BeAu/AlGaN2(0001) interface / ML-r2SCAN with HSE06 band edges (remark: this method failed a lab check) / electron barrier height 1.3 eV
cubic ZrN(100) on a cubic PtP2(100) substrate / ML-r2SCAN+rVV10 (remark: this method failed a lab check) / ideal work of separation 2.2 J m⁻²